Machine-learning estimates, not calculations

## wurtzite ZnO, Ge_Zn-In_Zn pair
ML-HSE06 results
remark: shallow levels aren't counted
transition level above valence band (+2/+1): 1.98 eV

## wurtzite GaN in P63mc, 1NN complex of Sr at a site normally held by Ga with the N vacancy
ML-estimated HSE06 results
E_B (neutral): 4.13 eV

## baddeleyite-type HfO2, interstitial Be atom next to Te occupying one O site
ML-estimated HSE06 results
fixed-charge binding energy (q = -2): 0.95 eV

## zinc-blende ZnS, nearest-neighbor pair of Cd in place of one Zn atom and Ag substituting for Zn
surrogate HSE06 results
binding energy (positive if they attract) (Ag_Zn(0) + Cd_Zn(+1) → Ag_Zn–Cd_Zn(+1)): 0.18 eV

## monoclinic ZrO2, complex of a N atom occupying an O site and a N_i interstitial
surrogate HSE06 results
remark: shallow levels aren't counted
ε(+2/+1) measured down from the conduction band edge: 3.09 eV

## beta-Si3N4, Mg_Si-Na_Si complex
ML-estimated HSE06 results
complex binding energy for total charge -1: 1.27 eV

## zinc-blende CdTe, interstitial Hf atom in the 0 charge state
ML-estimated r2SCAN results
migration barrier: 1.08 eV

## zinc-blende GaAs in F-43m, nearest-neighbor pair of interstitial cobalt and an yttrium atom occupying a gallium site
ML-estimated HSE06 results
binding energy evaluated at the conduction band's bottom: 0.15 eV

## hexagonal La2O3 in P-3m1, complex of a C_i interstitial and a lanthanum interstitial
ML-predicted HSE06 results
remark: shallow levels aren't counted
+1/-1 transition level relative to the CBM (downward): 0.72 eV

## HfZrO4 in Pc, Mg on Zr's site next to interstitial Zr, an ordered alloy
ML-estimated HSE06 results
binding energy for E_F pinned at mid-gap: 2.57 eV

## alpha-Al2O3, complex of an As_O substitution and Hf substituting for Al
surrogate HSE06 results
defect-pair binding energy for As_O(+5) + Hf_Al(+1) → As_O–Hf_Al(+6): -1.46 eV

## hafnon (HfSiO4), nearest-neighbor pair of a Hf vacancy and Sb at a Si site
ML-HSE06 results
energy released by the reaction Sb_Si(+1) + v_Hf(0) → Sb_Si–v_Hf(+1): 1.12 eV

## 4H-SiC, Bi at a site normally held by Si paired with Cu at an interstitial site at nearest-neighbour distance
ML-HSE06 results
binding energy evaluated at the conduction band's bottom: 0.07 eV

## zircon, ZrSiO4, complex of an empty Zr lattice site and Ag occupying one Si site at nearest-neighbour separation
ML-predicted HSE06 results
binding energy of the pair in charge state +1: 2.21 eV

## bixbyite Y2O3, Zn replacing an Y atom beside a S_O substitution
ML-estimated HSE06 results
energy lowering upon pairing, S_O(+2) + Zn_Y(-1) → S_O–Zn_Y(+1): 2.24 eV

## wurtzite AlN, Te on the N sublattice in the first coordination shell of the N monovacancy
surrogate HSE06 results
remark: shallow levels aren't counted
transition level below conduction band (-1/-2): 0.25 eV

## quartz-type GeO2, Se_O-Y_Ge complex
ML-estimated HSE06 results
remark: shallow levels aren't counted
CBM-referenced depth of ε(+1/0): 3.18 eV

## cuprite Cu2O, Si on Cu's site next to interstitial Li
ML-HSE06 results
binding energy of the pair in charge state +1: 0.19 eV

## crystalline InGaZnO4, with Ga and Zn ordered in rows, Li on In's site next to P on Ga's site
surrogate HSE06 results
binding energy for E_F pinned at mid-gap: 1.39 eV

## LaAlO3 in R-3c, As in interstitial configuration [+3], rhombohedral
ML-predicted r2SCAN results
migration enthalpy: 1.94 eV

## GaSb, P atom at an interstitial site with charge -1, zinc-blende
ML-predicted r2SCAN results
diffusion barrier: 0.76 eV

## LiTaO3 in R3c, interstitial Pd with charge 0, rhombohedral
ML-HSE06 results
long-range migration barrier: 0.8 eV

## ZB InP, F_P-Fe_i pair
ML-estimated HSE06 results
binding energy with pair and constituents neutral: 0.85 eV

## c-BN, Cl_N-V_B pair
estimated HSE06 results
pair binding energy at total charge 0: 5.61 eV